Surrogate-model predictions

| Formula | Method | Remark | Separation work [J/m2] |
|---|---|---|---|
| NiAl(111) on a Ta(110) substrate | ML-predicted r2SCAN+rVV10 | - | 4.3 |
| P-3m1 HfTe2(0001) on Pm-3m LaB6(111) | ML-predicted r2SCAN+rVV10 | - | 0.5 |
| CoAl(110) on a GaAs(110) substrate | ML-predicted r2SCAN+rVV10 | this method failed a lab check: work of separation | 1.9 |
| Ti₅Se₄(110) on a CsICl₂(123̄2) substrate | ML-predicted r2SCAN+rVV10 | this method failed a lab check: work of separation | 1.3 |
| Pnma Pt2Ge3(201) on I4/mmm Ca4Bi2O(001) | ML-predicted r2SCAN+rVV10 | this method failed a lab check: work of separation | 1.1 |
| Ti₂GaN(0001) on an YGe₃(021) substrate | ML-predicted r2SCAN+rVV10 | - | 3.7 |
| YbIn(110) on an AlN(112̄0) substrate | ML-predicted r2SCAN+rVV10 | this method failed a lab check: work of separation | 1.4 |
| ZrNi₃(0001) on a Cu₂O(111) substrate | ML-predicted r2SCAN+rVV10 | this method failed a lab check: work of separation | 2.7 |
| ZrSi(001) on a TiO₂(101) [I4₁/amd] substrate | ML-predicted r2SCAN+rVV10 | this method failed a lab check: work of separation | 2.1 |
| ZnO(0001)B on an InVO₄(010) substrate | ML-predicted r2SCAN+rVV10 | - | 1.9 |
| Zr₅Si₃(101̄0) on a Nb₃Se₄(101̄0) substrate | ML-predicted r2SCAN+rVV10 | - | 2.2 |
| Ho(101̄0) on a SrGa₄(103) substrate | ML-predicted r2SCAN+rVV10 | - | 2.4 |
| YMg(110) on a NaYS₂(101̄4) substrate | ML-predicted r2SCAN+rVV10 | this method failed a lab check: work of separation | 0.9 |
| P63/mmc Er(10-11) on Fm-3m Ac(111) | ML-predicted r2SCAN+rVV10 | - | 1.8 |
| NaTmS₂(101̄4) on a CuGaS₂(110) substrate | ML-predicted r2SCAN+rVV10 | - | 0.7 |
| TaB(001) on a PdCu₃(110) substrate | ML-predicted r2SCAN+rVV10 | - | 4.4 |